Estimated by a model fitted to DFT

According to ML-r2SCAN+rVV10, MoTe2(001) [P2_1/m] on NaCl(110) [Fm-3m] (remark: this method failed a lab check: work of separation) has a separation work of 0.22 J/m2.